However they are worded, all statements below give machine-learned estimates of the named method's results, not calculations or measurements. Some random noise has been added.

The table lists the estimated r²SCAN interface segregation energy for Sn on a host lattice site at the interface between ErAu and Si (111) (remark: an idealized interface) as about -1.02 eV.
The interfacial segregation energy (energy at the preferred interface site, taking the semiconductor interior as zero) obtained with estimated r²SCAN for an interface between Hf<sub>2</sub>Si and Ge (001) containing the Te_Ge substitutional defect (remark: an idealized interface) is -2.6 eV.
This section concerns the Re/Si (111) heterointerface hosting one Se atom in place of a host Si atom (remark: an idealized interface), whose best-site segregation energy in estimated r²SCAN is -2.2 eV.
Question: For the Pt_i defect at the junction of YGa<sub>6</sub> (relaxed from COD 1523759) and Ge (001) (remark: an idealized interface), what is the best-site segregation energy in estimated r²SCAN? Answer: -1.95 eV.
At the estimated r²SCAN level, the dopant segregation energy (best interface site relative to the semiconductor interior, negative if the interface is preferred) for substitutional Ge located at the Si (111)/CrGe boundary (remark: an idealized interface) is 0.0 eV.
At the estimated r²SCAN level, the energy of segregation (dopant at the optimal interface site minus dopant in the semiconductor) for Au at an interstitial site placed at the a-Mg<sub>0.8</sub>Al<sub>0.2</sub>O<sub>1.1</sub>-on-Si (001) interface (remark: an idealized interface; a learned potential made the glass) is about -1.63 eV.
